Formula & Symmetry & Method & Remark & Highest-frequency Γ mode without LO–TO splitting [cm^-1] \\
\hline
SrGeAl2Se6 & P1 & ML-r2SCAN & without LO-TO splitting & 389 \\
Al5InFe2S11 & P1 & ML-r2SCAN & without LO-TO splitting & 485 \\
strontium pyroniobate (Sr2Nb2O7) & #227 & ML-r2SCAN & without LO-TO splitting & 853 \\
S3SeSi2 & #8 & ML-r2SCAN+rVV10 & without LO-TO splitting & 600 \\